Surrogate-model predictions

hexagonal Ta₂GaC (0001)/cubic K₂Pt (110) junction
functional: ML-predicted r2SCAN+rVV10
remark: this method failed a lab check: work of separation
W_sep: 1.99 J m-2

cubic V₃Sb (110)/tetragonal CdSnAs₂ (110) junction
functional: ML-predicted r2SCAN+rVV10
remark: this method failed a lab check: work of separation
W_sep: 3.43 J m-2

cubic Cu₃Au (110)/orthorhombic W₂C (010) junction
functional: ML-predicted r2SCAN+rVV10
W_sep: 3.64 J m-2

Fm-3m Ir(110) on I222 Ag2BaSnS4(001)
functional: ML-predicted r2SCAN+rVV10
remark: this method failed a lab check: work of separation
W_sep: 2.21 J m-2

cubic LiZn (100)/tetragonal AgYTe₂ (001) junction
functional: ML-predicted r2SCAN+rVV10
remark: this method failed a lab check: work of separation
W_sep: 0.74 J m-2

C2/m BaBiO3(10-1) on P21/m TiS3(001)
functional: ML-predicted r2SCAN+rVV10
W_sep: 0.59 J m-2

P4/mmm SrNb4O6(001) on Pm-3m LuPd(100)
functional: ML-predicted r2SCAN+rVV10
W_sep: 2.39 J m-2

orthorhombic HfTe₅ (010)/tetragonal CuPN₂ (100) junction
functional: ML-predicted r2SCAN+rVV10
remark: this method failed a lab check: work of separation
W_sep: 0.47 J m-2

tetragonal CuAl₂ (110)/cubic Rh (111) junction
functional: ML-predicted r2SCAN+rVV10
W_sep: 4.77 J m-2

cubic YSe (100)/trigonal La₂O₃ (0001) junction
functional: ML-predicted r2SCAN+rVV10
remark: this method failed a lab check: work of separation
W_sep: 0.94 J m-2

cubic Ag (111)/hexagonal Zr (0001) junction
functional: ML-predicted r2SCAN+rVV10
W_sep: 2.88 J m-2

cubic Yb (111)/rhombohedral RbLuO₂ (101̄4) junction
functional: ML-predicted r2SCAN+rVV10
remark: this method failed a lab check: work of separation
W_sep: 0.78 J m-2

cubic TmAu (111)/hexagonal YCu₅ (0001) junction
functional: ML-predicted r2SCAN+rVV10
W_sep: 2.97 J m-2

tetragonal FePd (101)/orthorhombic Y₄C₅ (100) junction
functional: ML-predicted r2SCAN+rVV10
W_sep: 2.03 J m-2

cubic Cu₃Au (110)/cubic PtSn₂ (110) junction
functional: ML-predicted r2SCAN+rVV10
W_sep: 2.22 J m-2

hexagonal Ti₂AlN (0001)/hexagonal Zr₅Si₃ (0001) junction
functional: ML-predicted r2SCAN+rVV10
W_sep: 4.23 J m-2